{"compound": "RbSbS2", "space_group": "No. 3", "method": "ML-r2SCAN+rVV10", "CBM effective mass [m_0]": 0.73}
{"compound": "Na5Hf4Np5Te6O40", "space_group": "No. 12", "method": "ML-DFT-r2SCAN", "ε_inf": 4.28}